Rough figures, taken from calculations and perturbed at random.

Within approximate r2SCAN (VASP, relaxed), the shift of the electron barrier for As for Ge in the film (site 1, with 3 Ti, 1 Ge and 1 Si as neighbours) at a contact of amorphous Ti0.50(Si,Ge)0.50 on Si0.5Ge0.5, sample 16 comes to -0.05 eV.
Approximate r2SCAN (Ansatz, on VASP's structure, k points: 4, spin orbit: False) puts the shift of the electron barrier for the Sn_Si defect coordinated to 1 Ge and 3 Si at site 1 in plane 4 of Si₀.₅Ge₀.₅/a-Ti₀.₃₃(Si,Ge)0.67 junction sample 4 at about 0.1 eV.
For the B-on-Si defect in atomic layer 2 (site 5, next to 4 Si atoms) of the Si/amorphous Ti₀.₅₀Si₀.₅₀ junction, wide sample 6, the shift of the electron barrier at the approximate r2SCAN (VASP, relaxed, k points: 3) level of theory is 0.09 eV.
The approximate r2SCAN (VASP, relaxed) result for the shift of the electron barrier of Sb for Si in plane 2 (site 4, with 4 Si as neighbours) at a contact of amorphous Pt0.50Si0.50 on Si, sample 2 is about -0.37 eV.
The table lists the approximate r2SCAN (Ansatz, on VASP's structure) shift of the electron barrier for B for Ge in plane 1 (site 3, with 1 Ti, 2 Ge and 1 Si as neighbours) at a contact of amorphous Ti0.33(Si,Ge)0.67 on Si0.5Ge0.5, sample 2 as about -0.02 eV.
Next is Sn substituting for Si in plane 3 (site 3, 4 Si neighbors) at the a-Ni₀.₅₀Si₀.₅₀/Si interface, sample 4, where approximate r2SCAN (VASP, relaxed, k points: 4, spin orbit: False) puts the shift of the electron barrier at about -0.08 eV.
The short answer is that the approximate r2SCAN (VASP, unrelaxed) shift of the electron barrier for As substituting for Si in plane 4 (site 1, 4 Si neighbors) at the a-Ti₀.₃₃Si₀.₆₇/Si interface, sample 3 is -0.98 eV.
Estimated shift of the electron barrier for the S-doped a-Ti₀.₃₃(Si,Ge)0.67/Si₀.₅Ge₀.₅ contact (sample 2, dopant on Ge site 4 in plane 1, next to 2 Ti, 2 Ge and 1 Si) (approximate r2SCAN (VASP, relaxed)): -0.2 eV.
The approximate r2SCAN (VASP, relaxed) shift of the electron barrier for Ga substituting for Si in plane 3 (site 1, 4 Si neighbors) at the a-Ti₀.₅₀Si₀.₅₀/Si interface, sample 9 is 0.3 eV.
Modelling substitutional Ga on Si site 3 (1 Ge and 3 Si neighbours) in plane 5 of the a-Ti₀.₅₀(Si,Ge)0.50/Si₀.₅Ge₀.₅ contact (wide sample 3) with approximate r2SCAN (VASP, relaxed), one finds that the shift of the electron barrier is about 0.47 eV.
The short answer is that the approximate r2SCAN (Ansatz, unrelaxed, k points: 4) shift of the electron barrier for P for Si in plane 4 (site 1, with 4 Si as neighbours) at a contact of amorphous Ni0.50(Si,Ge)0.50 on Si0.5Ge0.5, sample 3 is about -0.66 eV.
For B for Ge in plane 2 (site 2, with 4 Ge as neighbours) at a contact of amorphous Ti0.50Ge0.50 on Ge, sample 1, we find the approximate HSE06+SOC shift of the electron barrier to be about 0.24 eV.
As for the amorphous Ti₀.₅₀(Si,Ge)0.50 contact to Si₀.₅Ge₀.₅ with Ge replaced by Sb in the film (sample 21, site 4, neighbours: 6 Ti), the shift of the electron barrier with approximate r2SCAN (VASP, relaxed, spin orbit: False) comes out at about 0.04 eV.
